Task: estimate the ML-RPBE result for the (101) ordered Sn₀.₇₅Si₀.₂₅O surface (Pmn2₁, no. 31).
Answer: adsorption energy of O by RPBE 0.8 eV

Q: What does ML-HSE give for the (101̄4) RbBiSe₂ surface (R3̄m, no. 166) (from the bulk band edges)?
A: The ionization potential is 4.9 eV.

Q: What does ML-r²SCAN give for Zn4GaAlAs2Se4 (Pmm2)?
A: The shear modulus is 34 GPa.

Q: What does ML-r2SCAN+U and HSE06 give for RaLa₃Ti₂BO₁₀ (Pnma, no. 62)?
A: The static permittivity is 23.

Task: estimate the ML-r2SCAN+U, with HSE06's ε∞ result for SrMn2(AsO4)2 (Amm2).
Answer: static permittivity 10

Q: What does ML-HSE06+SOC give for In0.75Ga0.25As0.875P0.125/Hg0.0625Mg0.9375Se on InP(001) (remark: this method failed a lab check)?
A: The electron barrier from the first layer into the second is 0.9 eV.

Task: estimate the ML-r2SCAN+rVV10 result for the (112̄3) Ga₂BiAs surface (R3m, no. 160).
Answer: surface energy 0.6 J/m²

Q: What does ML-r²SCAN give for Fe(SeO₃)Sb (Pnna, no. 52)?
A: The mean lattice thermal conductivity with one isotope of each element at 300 K by the Boltzmann equation in r2SCAN is 3 W/(m K).

Q: What does ML-r2SCAN+rVV10 with HSE06 band edges give for the trigonal SrMg₂N₂(0001)/rhombohedral RbTbSe₂(101̄4) heterojunction, coincidence cell 2 (remark: 4f levels left out)?
A: The valence offset (film less substrate) is 0.5 eV.

Q: What does ML-r2SCAN+rVV10 give for non-crystalline Mg₀.₆₆Zn₀.₃₄Ox (remark: a learned potential made the glass)?
A: The density is 3.8 g/cm³.

Task: estimate the ML-r2SCAN+rVV10 result for Tl4Re6S13 (P1).
Answer: mean electron mass 2.6 electron masses

Q: What does ML-r2SCAN+U give for SrBi₄Y₄TiO₁₅ (Cm, no. 8)?
A: The hole mass is 3.2 m_e.

Q: What does ML-HSE give for Sr6N3Bi (P21/m)?
A: The estimated band gap is 0.8 eV.

Task: estimate the ML-r²SCAN result for non-crystalline hafnium aluminum oxynitride (Hf₀.₇₅Al₀.₂₅O₀.₉₁₈N₀.₆₃₈) (remark: a learned potential made the glass).
Answer: static dielectric constant 21

Q: What does ML-r2SCAN+D3 give for amorphous As45Ga3Se47Si5 (remark: a learned potential made the glass)?
A: The formation energy is -0.1 eV/atom.

Q: What does ML-HSE give for the (001) Ni₂Np₂O₇ surface (P1̄, no. 2) (from the bulk band edges)?
A: The ionization potential is 6.5 eV.

Q: What does ML-r²SCAN give for non-crystalline Zn₀.₇Hf₀.₂₅W₀.₀₅O₁.₃₅ (remark: a learned potential made the glass)?
A: The static dielectric constant is 16.

Task: estimate the ML-HSE result for Ba₂MgS₃ (Pnma, no. 62).
Answer: electronic permittivity 4.5

Task: estimate the ML-r2SCAN+rVV10 with HSE06 band edges result for the trigonal CaZn₂As₂(0001)/rhombohedral B₆As(101̄1) heterojunction.
Answer: valence offset (film less substrate) 1.4 eV

Task: estimate the ML-r2SCAN+U result for Zn₃Co₂B₂Au₃ (Imma, no. 74).
Answer: bulk modulus 146 GPa

Task: estimate the ML-r2SCAN+rVV10 result for the (010) NaBaInS₃ surface (C2/c, no. 15).
Answer: ionization potential 4.8 eV

Q: What does ML-r2SCAN+rVV10 give for amorphous Si8Te53Sn39 (remark: a learned potential made the glass)?
A: The Young's modulus is 24 GPa.

Q: What does ML-r2SCAN+rVV10 with HSE06 band edges give for rhodium incorporated on the magnesium sublattice (Rh(Mg)) in MgSnAsP (I2₁2₁2₁, no. 24) (remark: further charges may be stable)?
A: The transition level above valence band (+1/0) is 0.6 eV.

Q: What does ML-r2SCAN+U give for the neutral manganese vacancy (V(Mn)) in Gd₆Mn₈PtO₂₇ (P2₁2₁2₁, no. 19) (under manganese-rich conditions)?
A: The defect formation energy is 8.3 eV.

Task: estimate the ML-r2SCAN and r2SCAN+rVV10 result for Rb₃TaS₄ (Pnma, no. 62).
Answer: static permittivity 7

Task: estimate the ML-r²SCAN result for the (112) surface of Ca2Co7AlP3 (I-4m2).
Answer: surface energy 1.5 J/m²

Task: estimate the ML-HSEsol result for Ca₃USc₂P₆ (C2/m, no. 12).
Answer: electronic permittivity 11

Q: What does ML-r2SCAN with HSE06 band edges give for Ca vacancy in Ca2VN3 (C2/c) (in the growth that favours it most) (remark: further charges may be stable)?
A: The formation energy with Fermi level in mid gap is 2.6 eV.

Q: What does ML-HSE give for manganese incorporated on the gallium sublattice (Mn(Ga)) in ordered Ga₀.₅Al₀.₅N (P3m1, no. 156) (remark: further charges may be stable)?
A: The transition level above valence band (0/-1) is 2.1 eV.

Task: estimate the ML model of a dielectric-dependent hybrid+SOC result for the SrSnO₃/LaAl₀.₂₅Sc₀.₇₅O₃ interface (substrate: BaTi₀.₂₅Ge₀.₇₅O₃(001)) (remark: this method failed a lab check).
Answer: hole barrier from the first layer into the second -0.8 eV

Q: What does ML-r2SCAN+rVV10 with HSE06 band edges give for monolayer phosphorene on VTe2 (remark: this method failed a lab check)?
A: The electron barrier is 1.0 eV.

Task: estimate the ML-DFT-LDA result for the (101) V₂CrPtN surface (P4/mmm, no. 123).
Answer: work function 4.3 eV